Surrogate-model predictions

| formula | case | functional | binding energy (positive if they attract) (Fermi level at the host's own trapped hole's level) [eV] |
|---|---|---|---|
| monoclinic HfO2 | complex of Sn replacing a Hf atom and a Co interstitial | surrogate HSE06 | 0.14 |